At the ML-DFT-r2SCAN level, Mg4Se3S (R3m) (remark: without LO-TO splitting) shows a highest zone-center phonon of 350 cm-1.